Surrogate-model predictions

Formula & Symmetry & Case & Method & Remark & Result \\
\hline
h-boron nitride & - & substitutional Se on the N site paired with substitutional Cd on the B site & ML-HSE06 & shallow levels aren't counted & (+1/0) level relative to the valence band maximum 1.03 eV \\
ordered Hf$_{0.5}$Zr$_{0.5}$O$_2$ & Pc, #7 & substitutional Ta on the Hf site paired with substitutional Sc on the Zr site, atomically ordered alloy & ML-predicted HSE06 & shallow levels aren't counted & (+1/0) level relative to the valence band maximum 0.56 eV \\
Ge (germanium) & - & O interstitial defect paired with a Cl interstitial defect & ML-predicted HSE06 & - & binding energy E$_b$ for neutral defects (energy cost of separating the pair) 0.51 eV \\
MgO (magnesium oxide) & - & substitutional Y on the Mg site paired with substitutional F on the O site & ML-estimated HSE06 & shallow levels aren't counted & (+2/+1) level relative to the valence band maximum 5.69 eV \\
ZnO (zinc oxide) & - & substitutional Sb on the Zn site paired with substitutional F on the O site & surrogate HSE06 & shallow levels aren't counted & donor ionization energy (+1/0) 0.05 eV \\
diamond cubic Si & Fd-3m & interstitial Cu next to interstitial N & ML-HSE06 & - & binding energy E$_b$ for (Cu$_{\mathrm{i}}$-N$_{\mathrm{i}}$)$^{••}$ formed from Cu$_{\mathrm{i}}^{•}$ + N$_{\mathrm{i}}^{•}$ (energy cost of separating the pair) 0.27 eV \\
YOF (yttrium oxyfluoride) & R$\bar{3}$m, #166 & interstitial Pt (Pt$_{\mathrm{i}}$) diffusion, rhombohedral, +2 charge state & ML-predicted HSE06 & - & migration barrier 2.02 eV \\
AlN (aluminum nitride) & - & C interstitial defect paired with substitutional Zn on the Al site & estimated HSE06 & - & binding energy E$_b$ for (Zn$_{\mathrm{Al}}$-C$_{\mathrm{i}}$)′′ formed from Zn$_{\mathrm{Al}}$′ + C$_{\mathrm{i}}$′ (energy cost of separating the pair) -0.14 eV \\
Si$_2$N$_2$O (disilicon dinitride oxide) & Cmc2$_1$, #36 & Mn interstitial defect paired with a N antisite on the O site & ML-predicted HSE06 & - & binding energy E$_b$ for (N$_{\mathrm{O}}$-Mn$_{\mathrm{i}}$)$^{×}$ formed from N$_{\mathrm{O}}$′ + Mn$_{\mathrm{i}}^{•}$ (energy cost of separating the pair) 1.74 eV \\
GaN (gallium nitride) & - & O interstitial defect paired with substitutional Sc on the Ga site & ML-HSE06 & - & binding energy E$_b$ for Fermi energy at the conduction band edge (energy cost of separating the pair) 0.81 eV \\
zinc-blende Si$_{0.5}$Ge$_{0.5}$ & F$\bar{4}$3m, #216 & Be interstitial defect paired with substitutional B on the Si site, atomically ordered alloy & surrogate HSE06 & - & binding energy E$_b$ for neutral defects (energy cost of separating the pair) 0.91 eV \\
hafnon (hafnium silicate) & - & substitutional Mg on the Si site paired with substitutional C on the Hf site & estimated HSE06 & shallow levels aren't counted & (-1/-2) level's depth below the conduction band minimum 5.29 eV \\
SiO2 & P3221 & Br migration by the interstitial mechanism, α-quartz, charge +1 & ML-r2SCAN & - & migration barrier 0.51 eV \\
fluorite ceria & - & F interstitial defect paired with substitutional Nb on the Ce site & estimated HSE06 & - & binding energy E$_b$ for neutral defects (energy cost of separating the pair) 2.66 eV \\
Cu$_2$O (cuprous oxide) & Pn$\bar{3}$m, #224 & substitutional B on the Cu site paired with substitutional B on the Cu site & ML-predicted HSE06 & - & binding energy E$_b$ for Fermi energy at the conduction band edge (energy cost of separating the pair) -0.8 eV \\
tetragonal rutile tin dioxide & - & substitutional Se on the O site paired with substitutional Ca on the Sn site & ML-HSE06 & - & binding energy E$_b$ for neutral defects (energy cost of separating the pair) 2.44 eV \\
molybdenite (molybdenum disulfide) & P6$_3$/mmc, #194 & substitutional W on the Mo site paired with substitutional Ag on the Mo site & ML-predicted HSE06 & - & binding energy E$_b$ for neutral defects (energy cost of separating the pair) -0.04 eV \\
β-silicon nitride & P6$_3$/m, #176 & substitutional Sn on the Si site paired with substitutional Br on the N site & ML-HSE06 & shallow levels aren't counted & (0/-2) level relative to the valence band maximum 4.63 eV \\
C-type scandium oxide & - & substitutional La on the Sc site paired with substitutional Br on the O site & ML-predicted HSE06 & shallow levels aren't counted & (+3/+2) level relative to the valence band maximum 0.46 eV \\
monoclinic gallium oxide & - & N interstitial defect paired with a Li interstitial defect & estimated HSE06 & - & binding energy E$_b$ for Fermi level at the host's own trapped hole's level (energy cost of separating the pair) -1.27 eV \\
monoclinic ZrO2 & P21/c & Li on Zr's site next to interstitial Na & ML-estimated HSE06 & - & binding energy E$_b$ for (Li$_{\mathrm{Zr}}$-Na$_{\mathrm{i}}$)′′ formed from Li$_{\mathrm{Zr}}$′′′ + Na$_{\mathrm{i}}^{•}$ (energy cost of separating the pair) 1.72 eV \\
CuAu-I ordered In$_{0.5}$Ga$_{0.5}$As & P$\bar{4}$m2, #115 & substitutional Mg on the In site paired with substitutional C on the Ga site, atomically ordered alloy & surrogate HSE06 & - & binding energy E$_b$ for neutral defects (energy cost of separating the pair) 1.01 eV \\
ZnTe & F-43m & Ga on Zn's site next to Mg on Zn's site & estimated HSE06 & - & binding energy E$_b$ for neutral defects (energy cost of separating the pair) 0.09 eV \\
InGaZnO4 & P2/m & Li on Zn's site next to S on O's site, an ordered alloy & ML-estimated HSE06 & - & binding energy E$_b$ for (Li$_{\mathrm{Zn}}$-S$_{\mathrm{O}}$)$^{•}$ formed from Li$_{\mathrm{Zn}}$′ + S$_{\mathrm{O}}^{••}$ (energy cost of separating the pair) 1.31 eV \\